Machine-learning estimates for known or invented materials (not first-principles results)

Task: estimate the ML-DFT (r2SCAN) result for LaZr5Si2PdPt2 in P21/m.
Answer: bare intraband plasma frequency ħω_p 2.42 eV

Q: What does ML-r2SCAN+rVV10 give for a cubic YPd3(100)/body-centered cubic molybdenum(110) stack, fit 2?
A: The CPD is 0.22 eV.

Task: estimate the ML-DFT (r2SCAN) result for Mg2ScBeRh4 in Pnnm.
Answer: phonon free energy at 1000 K -324 meV per atom

Q: What does ML-r2SCAN+rVV10 give for Y2ScTiSb2 in Immm?
A: The resistivity–mean free path product along the best axis is 24.8 ×10⁻¹⁶ Ω m².

Q: What does ML-DFT (r2SCAN) give for La2RhCu3 in Cm?
A: The intensity reflection coefficient at 650 nm is 54.7 %.

Task: estimate the ML-DFT (r2SCAN) result for Pt8GeSi2 in C2/m.
Answer: stiffness coefficient c11 286 GPa

Q: What does ML-DFT (r2SCAN) give for Tl3In3GaAg7GeS16 in R3?
A: The IR intensity summed over all modes is 6212 km/mol.

Task: estimate the ML-r2SCAN+rVV10 result for amorphous (Ta2O5)0.431(Bi2O3)0.164(BaO)0.276(Nb2O5)0.129 (remark: a learned potential made the glass).
Answer: bond length (mean) 2.221 Å

Task: estimate the ML-DFT (r2SCAN) result for Li2HgSiSe2S2 in Fmm2.
Answer: Fröhlich polaron coupling constant for holes 2.06

Q: What does ML-DFT (r2SCAN) give for Be2SiSnO6 in R3m?
A: The phonon free energy at 298 K is 84 meV per atom.

Q: What does ML-r2SCAN+U give for CoAlTeO6 in C2/c?
A: The valence-band separation E_v1 − E_v2 within the VBM spin channel is 0.012 eV.

Task: estimate the ML-DFT (r2SCAN) result for the (10-1) surface of Fr2PaF7 in C2/c.
Answer: isotropic surface stress f (tensile positive) 0.24 N/m

Q: What does ML-DFT (r2SCAN) give for Ac5Zn2Ga3Si10 in P1?
A: The intensity reflection coefficient at 650 nm is 54.2 %.

Q: What does ML-r2SCAN+rVV10 give for Mg2ZnWN4 in Pmn21?
A: The estimated E_g^dir is 3.67 eV.

Q: What does ML-r2SCAN shifted to the HSE06 gap give for NpU3CuAg3S8 in P21/c?
A: The estimated E_onset − E_g is 0.100 eV.

Q: What does ML-DFT (r2SCAN) give for Zr3Tc6Ni2Mo12 in Fm-3m?
A: The Young's modulus is 240 GPa.

Q: What does ML-r2SCAN+U give for Ti3O5(SO3) in P1?
A: The phonon free energy at 600 K is -27 meV per atom.

Task: estimate the ML-DFT (r2SCAN) result for K2Ag8GeClF11 in Cc.
Answer: volume 16.2 Å^3/atom

Q: What does ML-DFT (r2SCAN) give for Th2Ga15GePt10 in P1?
A: The visible transmittance T_vis at a film thickness of 10 nm is 21.0 %.

Task: estimate the ML-hybrid DFT (HSE06) result for Sr_Ag in AgNiSbS3 in P212121 (remark: further charges may be stable).
Answer: (+1/0) defect level below the bottom of the conduction band 0.20 eV

Q: What does ML-r2SCAN+U give for K2NbO(N2O7) in P4bm?
A: The conduction-band density-of-states effective mass is 9.7 m_e.

Q: What does ML-r2SCAN+rVV10 give for Pb2SnCl8 in C2/m?
A: The formation energy per atom including spin-orbit coupling is -1.25 eV per atom.

Q: What does ML-r2SCAN shifted to the HSE06 gap give for CuMg2(PO4)2 in P-1?
A: The birefringence at 589 nm is 0.113.

Task: estimate the ML-DFT (r2SCAN) result for TaWSi in P-62m.
Answer: stiffness coefficient c44 164.8 GPa

Q: What does ML-DFT (r2SCAN) give for FMn2Si2 in I4/mmm?
A: The interband contribution to ε_2 at 2 eV is 15.2.

Q: What does ML-DFT (r2SCAN) give for Ca4PtIn3 in Cmce?
A: The (ρλ)_max (worst transport axis) is 32.3 ×10⁻¹⁶ Ω m².

Q: What does ML-r2SCAN+U give for Gd2Sc3Mn6BiO18 in R3?
A: The formation energy per atom including spin-orbit coupling is -2.71 eV per atom.

Q: What does ML-r2SCAN+U+rVV10 and HSE06 give for NaNiF3 in Pnma?
A: The IR intensity summed over all modes is 935 km/mol.

Task: estimate the ML-r2SCAN+rVV10 and r2SCAN result for CdCN3H6I3 in C2/c.
Answer: frequency of the strongest IR mode 3028 cm^-1

Q: What does ML-r2SCAN+rVV10 give for a rhombohedral bismuth(0001)/monoclinic gadolinium niobate (010) stack?
A: The shortest interatomic distance across the interface is 3.09 Å.

Task: estimate the ML-r2SCAN+U result for GaHfMoO6 in P42nm.
Answer: phonon free energy at 600 K -38 meV per atom

Task: estimate the ML-r2SCAN+rVV10 result for Ba2S3ClO in Pnma.
Answer: c-axis electron effective mass 6.3 m_e